Estimates from a network trained on simulations for materials that may not exist (not calculations):

With ML-r²SCAN+U, we obtain for tetragonal NiZnTl2F6 [No. 123] a predicted VBM–CBM gap of 3.95 eV. Calculations on the interface of InGaAs (12.5% In) with GaAsSb (6.25% Sb), pseudomorphic on AlAs0.5625P0.4375(001) with ML-HSE06 + SOC (remark: this method failed a lab check) yield a conduction band step from In0.125Ga0.875As to GaAs0.9375Sb0.0625 of 0.11 eV. With ML-r²SCAN with HSE06's shift, we obtain for non-crystalline Hf17Te43S40 (remark: a learned potential made the glass; this method failed a lab check) a predicted Tauc gap energy ET of 1.00 eV. With ML-r²SCAN+rVV10, we obtain for amorphous Zn61Si39 oxide (remark: a learned potential made the glass) a Young's modulus of 78 GPa. With ML-HSEsol, we obtain for tetragonal ordered Li2SbI0.5BrCl4.5 [No. 123] an enthalpy of formation of -1.23 eV per atom. Calculations on cubic ordered ZnSe0.25S0.75 [No. 215] with ML-r²SCAN+rVV10 yield an effective mass (holes) of 0.76 mₑ. Calculations on Pt(001) in contact with YAlO3(001) (orthorhombic perovskite structure) with ML-r²SCAN+rVV10 (remark: this method failed a lab check) yield a work of interfacial separation per unit area of 1.66 J m⁻². With ML-DFT-r2SCAN, we obtain for non-crystalline Y0.48Si0.46Ti0.06O1.392N0.246 (remark: a learned potential made the glass) a predicted electronic band gap taking tail states into account of 3.03 eV. Calculations on As-site C in tetragonal SnIn2MgAs4 [No. 121] (at the defect's most favorable μ limit) with ML-r²SCAN+rVV10 with HSE06 band edges (remark: further charges may be stable) yield a formation energy with the Fermi level at midgap of 2.95 eV. Calculations on the interface of SrSn0.25Ti0.75O3 with LaScO3, pseudomorphic on K0.5Ag0.5NbO3(001) with an ML model of a dielectric-dependent hybrid + SOC (remark: this method failed a lab check) yield a valence band step from LaScO3 to SrSn0.25Ti0.75O3 of -0.01 eV. Calculations on a NiSb/BP(001) Schottky junction with ML-DFT-r2SCAN yield an interface energy of 1.12 J m⁻². Calculations on hexagonal scandium disilicide [No. 194] with ML-DFT-r2SCAN (remark: without LO-TO splitting) yield a top zone-centre optical mode of 426 1/cm.